Surrogate-model predictions for known or invented materials (not first-principles results)

ML-r2SCAN predicts that Pt2In3 (R3m) has a transverse wave speed c_T of 1.89 km/s.
ML-r2SCAN predicts that CuWMn2 (P4/mmm) has a maximum Drude plasma frequency of 4.81 eV.
ML-r2SCAN+rVV10 predicts that Rb2BaPuS4 (P2/m) has an electron density-of-states effective mass of 9.3 m_e.
ML-r2SCAN gives Zr2Ni2In (P4/mbm) a hydrostatic bulk modulus of 140 GPa.
ML-r2SCAN+rVV10 predicts that Sr2PI (R-3m) has a m_h* (∥ c) of 6.9 m_e.
ML-r2SCAN+rVV10 and r2SCAN predicts that W3Te2Se4 (C2/c) has a Fröhlich α (holes) of 0.054.
ML-r2SCAN predicts that SrPdZrS3 (P21/m) has a transverse wave speed c_T of 2.34 km/s.
ML-r2SCAN+rVV10 gives the Re(0001)/Te(10-10) interface a d_min (film–substrate) of 2.63 Å.
ML-r2SCAN predicts that Na2MgCdAs2 (P-4m2) has a m_h* (∥ c) of 2.60 m_e.
ML-r2SCAN shifted to the HSE06 gap+SOC gives Ca4Mg8Te3Se6S3 (P2_12_12_1) a Δn at 589 nm of 0.028.
ML-r2SCAN+rVV10 predicts that C9H14Cl6N2O4 (P2_1) has a m_h* (∥ c) of 7.6 m_e.
ML-r2SCAN shifted to the HSE06 gap gives Sr4NdO(BO3)3 (Cm) a linear absorption coefficient (direct transitions, 589 nm) of 0.0 per μm.